Approximate values from a learned model for possibly hypothetical materials:

Task: estimate the ML-r²SCAN+rVV10 result for amorphous Ti46Nb28La26 oxide (remark: a learned potential made the glass).
Answer: Young's modulus 95 GPa

Task: estimate the ML-r²SCAN+rVV10 result for Fe82Si18 glass (mass density 2.686 g cm⁻³) (remark: a learned potential made the glass).
Answer: Young's modulus 218 GPa

Task: estimate the ML-r²SCAN+rVV10 result for 78ZnO-22La2O3 glass (mol%) (remark: a learned potential made the glass).
Answer: Young's modulus 79 GPa

Task: estimate the ML-r²SCAN+rVV10 result for Si19B13N30H38 glass (mass density 2.545 g cm⁻³) (remark: a learned potential made the glass).
Answer: Young's modulus 187 GPa

Task: estimate the ML-r²SCAN+rVV10 result for Ag36In10Se54 glass (remark: a learned potential made the glass).
Answer: Young's modulus 35.1 GPa

Q: What does ML-r²SCAN+rVV10 give for 28.2Nb2O5-37.2GeO2-34.6SiO2 glass (mol%) (remark: a learned potential made the glass)?
A: The Young's modulus is 56 GPa.

Q: What does ML-r²SCAN+rVV10 give for amorphous Ge55Te27In18 (remark: a learned potential made the glass)?
A: The Young's modulus is 47.8 GPa.

Task: estimate the ML-r²SCAN result for Ni63N28P9 glass (remark: a learned potential made the glass; the modulus is about 15% above a fully relaxed glass's).
Answer: Young's modulus 118 GPa

Task: estimate the ML-r²SCAN+rVV10 result for 83Ta2O5-10Al2O3-7La2O3 glass (mol%) (remark: a learned potential made the glass).
Answer: Young's modulus 90 GPa

Task: estimate the ML-r²SCAN+rVV10 result for As20Ge14Hf51Se15 glass (remark: a learned potential made the glass).
Answer: Young's modulus 97 GPa

Q: What does ML-r²SCAN give for Co56P20Si16W8 glass (remark: a learned potential made the glass; the modulus is about 15% above a fully relaxed glass's)?
A: The Young's modulus is 187 GPa.

Q: What does ML-r²SCAN+rVV10 give for 83.7SiO2-9.9Na2O-6.4Li2O glass (mol%) (remark: a learned potential made the glass)?
A: The Young's modulus is 58 GPa.